In place of calculations or measurements, all entries below give a machine-learned model's estimate of what the named method would yield. Some random noise has been added.

Q: What is the ML-estimated HSE06 complex binding energy (sum of the two neutral formation energies minus that of the neutral pair) for the Co adatom in the first coordination shell of an extra Ti atom on the monolayer in monolayer WSe2? A: 2.73 eV.
Our ML-estimated HSE06 estimate of the binding energy (cost of moving the two defects far apart, all species neutral) for a complex of the Zr_La substitutional defect and a single Sb atom replacing O at nearest-neighbour separation in La2O3 is 3.26 eV.
In this work, the binding energy (neutral pair relative to its separate neutral parts, positive if bound) for substitutional Pt on the In site and interstitial Zr in adjacent positions in the zinc-blende InP lattice at the ML-estimated HSE06 level is 1.8 eV.
For the binding energy (drop in energy from two distant neutral defects to one neutral pair) of Fe at a site normally held by B directly beside Pd occupying one B site in BAs, ML-estimated HSE06 yields 0.4 eV.
Modelling monolayer MoSe2 with an added Ta atom on top of the layer sitting right next to the Bi_Se substitutional defect with ML-estimated HSE06, one finds that the neutral binding energy (referenced to the two isolated neutral defects, positive if pairing is favoured) is 0.1 eV.
For Cl at a site normally held by O in the first coordination shell of the Na interstitial in SnO (P4/nmm) (remark: all defects neutral), the pair binding energy expected from ML-estimated HSE06 is 0.44 eV.
For a system consisting of one S atom adsorbed on the sheet and the F-on-S substitution in adjacent positions in the monolayer MoS2 lattice (remark: all defects neutral), the ML-estimated HSE06 binding energy is 1.7 eV.
Applied to one Au atom in an interstitial position directly beside the Cr-on-Ti substitution in anatase TiO2 (remark: all defects neutral), ML-estimated HSE06 gives the defect-defect binding energy as 0.4 eV.
Within ML-estimated HSE06, the pair binding energy (neutral charge states, negative if unbound) for the V_O defect paired with a single Li atom replacing Ce at nearest-neighbour distance in fluorite CeO2 comes to 4.0 eV.
The short answer is that the ML-estimated HSE06 binding energy (separated minus paired, all defects neutral) for P on the Si sublattice adjacent to Zr on the Si sublattice in HfSiO4 is 0.94 eV.
ML-estimated HSE06 puts the defect binding energy (pair and separate parts all uncharged, positive means bound) for Br substituting for N paired with Sb on the N sublattice at nearest-neighbour distance in bulk hexagonal BN at about 0.6 eV.
System: substitutional Ca on the C site paired with Co on the C sublattice at nearest-neighbour distance in diamond; functional: ML-estimated HSE06; neutral-pair binding energy (positive when the pair is more stable than its separate neutral parts): about 1.3 eV.
